compound	method	remark	electron barrier [eV]
P21/m HfTe3(10-1) on P21/c Sr2B2O5(100)	ML-r2SCAN+rVV10 with HSE06 band edges	this method failed a lab check	3.54